Crystal, Space group, Case, Functional, Remark, Result
tetragonal SrPd₄SbAs₂, #123, -, ML-DFT (r2SCAN), -, energy of formation -0.65 eV per atom
monoclinic Ir₄TaOs(310) slab, #12, -, ML-DFT (r2SCAN), -, surface energy 2.77 J/m²
PdTe₂/monolayer WSi₂N₄, -, -, ML-r2SCAN+rVV10, -, unrelaxed work of separation 0.27 J/m²
AlP0.25Sb0.75/AlAs0.875P0.125 on GaSb(110), -, -, ML-HSE06+SOC, this method failed a lab check, electron barrier from the first layer into the second -0.51 eV
orthorhombic Sr₃InFe₇Co₇W₇, #74, "Fe–W exchange defect, charge: 0", ML-DFT (r2SCAN), -, energy to exchange two nearby atoms 0.05 eV
tetragonal CaHgSi₂P₄, #82, v(P) defect, ML-r2SCAN+rVV10 with HSE06 band edges, further charges may be stable, transition level above valence band (0/-1) 0.92 eV
NaTaO₃–KNbO₃ heterointerface on a (001) Sr₀.₅Ca₀.₅HfO₃ substrate, -, -, an ML model of a dielectric-dependent hybrid+SOC, this method failed a lab check, electron barrier from the first layer into the second -0.94 eV
ThNBr, P4/nmm, "Nb on Th's site, in the growth that favours it most", ML-r2SCAN+rVV10 with HSE06 band edges, further charges may be stable, formation energy with Fermi level in mid gap 1.56 eV
tetragonal Zr₇In₃NiRh₁₀Au, #121, -, ML-DFT (r2SCAN), -, energy of formation -0.79 eV per atom
Mo, Im-3m, dilute Hf solute, ML-DFT (r2SCAN), -, heat of solution from its element -0.46 eV
rhombohedral BaHf(BO₃)₂, #167, Si(B) defect, ML-DD-RSH-CAM, further charges may be stable, transition level above valence band (+1/0) 5.25 eV
tetragonal Cr₂Pd₉Sn, #123, -, ML-DFT (r2SCAN), -, predicted band gap 0.00 eV
K3AgSb4Pt7S20, Cc, (010) surface, ML-r2SCAN+rVV10, -, ionization potential 4.77 eV
cubic KH(100) deposited on orthorhombic BaTiO₃(100), -, -, ML-r2SCAN+rVV10 with HSE06 band edges, -, valence offset (film less substrate) 0.66 eV
monoclinic K₂CeAg₂Se₄, #12, "neutral v(Se) defect, Se-rich conditions", ML-DFT (r2SCAN), -, defect formation energy 1.99 eV
monoclinic RbNbTe₃, #7, -, ML-r2SCAN+rVV10, -, bulk modulus 21.4 GPa
a-Ti₀.₇₄La₀.₁₉Ba₀.₀₇O₁.₈₃₅, -, -, ML-r2SCAN+rVV10, a learned potential made the glass, Young's modulus 102 GPa
TaS₂/monolayer MoSe₂, -, -, ML-r2SCAN+rVV10 with HSE06 band edges, this method failed a lab check, electron barrier 1.77 eV
Ba3Nb8HO13, Cmmm, -, ML-DFT (r2SCAN), -, energy of formation -2.62 eV per atom
ZnCd3Te4, P-43m, "Li on Zn's site, in the growth that favours it most", ML-r2SCAN+rVV10 with HSE06 band edges, further charges may be stable, formation energy with Fermi level in mid gap 0.06 eV
orthorhombic Zr₃ZnSbF₁₇, #44, -, ML-hybrid DFT (HSE06), -, predicted band gap 6.12 eV
Au(001)/ThO₂(111) interface, -, -, ML-r2SCAN+rVV10 with HSE06 band edges, -, electron barrier 3.19 eV
VSe₂/monolayer MoS₂, -, -, ML-r2SCAN+rVV10 with HSE06 band edges, this method failed a lab check, electron barrier 0.99 eV
amorphous Si45La41Al14 oxide, -, -, ML-DFT (r2SCAN), a learned potential made the glass, formation energy -3.33 eV/atom